Estimates, from a fitted model

For each compound: ML-estimated volume per atom [Å³/atom]; ML-estimated room-temperature thermal conductivity [W/(m K)]; ML-estimated formation enthalpy [eV/atom]
SrAlErO4: 12.19 3.19 -3.6
Hg2Ru2SCl: 20.4 5.2 -0.30
Ta3Ir: 16.82 25.6 -0.47
LiCuBAs2O11: 13.17 3.21 -1.3
Ca5Al3: 30.0 4.79 -0.27
Tl0.6Rb0.4PbI3: 41.4 0.257 -0.79
Ni2H3Ga3Ge3O14: 10.12 3.73 -1.8
RbPr2HO4: 15.87 1.83 -2.9
Cs2AgBiBr5.79I0.21 [Fm-3m, no. 225]: 36.5 0.328 -1.2
ErAuO: 16.64 10.4 -2.3
Ca0.94Sr0.06MnGeO5: 11.73 3.68 -2.4
KV4O6P: 11.81 3.51 -2.3
C4SeCl4O2 [C2/c]: 19.80 1.45 -0.30
AgS3: 21.6 0.77 -0.04
TbTa3Re9H2O5: 13.01 6.7 -1.0
KRbMoH2O5: 15.59 1.16 -1.8
Sr17Si4: 43.7 0.73 -0.21
Na3In3B4O12: 11.61 3.33 -2.3
CeGe6K2O15 [C2/c]: 14.43 2.62 -2.2
Ba6Mn2Sb3Au5: 30.3 0.94 -0.78
CsV2FeBHO9: 13.68 2.11 -2.2
GdSeClO3: 18.09 1.95 -2.3
K3HoCl6: 30.8 1.23 -2.4
Na9Al2O7: 13.66 3.61 -2.1